Properties predicted by machine learning for materials that may not exist

amorphous As18Se78S4; ML-r2SCAN with HSE06's shift (remark: a learned potential made the glass; this method failed a lab check); predicted Tauc gap: 1.50 eV
non-crystalline (Al2O3)0.379(CaO)0.538(SiO2)0.083; ML-r2SCAN with HSE06's shift (remark: a learned potential made the glass; this method failed a lab check); predicted Tauc gap: 5.50 eV